Properties predicted by machine learning for real and hypothetical materials (not simulated directly).

formula, space group, method, "ω_LO,max at Γ [cm⁻¹]"
hexagonal As1 Ca4 Cu1 S3, P6_3/mmc, ML-r²SCAN, 346